Learned estimates of DFT results for real and hypothetical materials (not calculations).

[ML-r²SCAN+U] FeGaO6Sc2 in P1: band gap pressure coefficient = 0 meV/GPa
[ML-r2SCAN] InO6PZn2 in R3: κ_min = 1.57 W/m·K
[ML-r²SCAN+U] F6MnNiSr in P-31c: saturation magnetic polarisation Js = 0.424 T
[ML-r2SCAN] Cu4PdZr in F-43m: lowest plasmon energy ħω_pl = 9.7 eV